Estimated by a model fitted to DFT

Pt(110)/La2O2Te(103) stack; estimated r2SCAN+rVV10 (remark: this method failed a lab check: work of separation); work of separation: 2.1 J/m²